Crystal & Symmetry & Theory & K$_{0}$ [GPa] \\
\hline
SrAlO$_{3}$ & Pm$\bar{3}$m & ML-r²SCAN & 163 \\
CrCo$_{6}$Te$_{8}$S$_{4}$ & I$\bar{4}$2m & ML-r²SCAN & 54 \\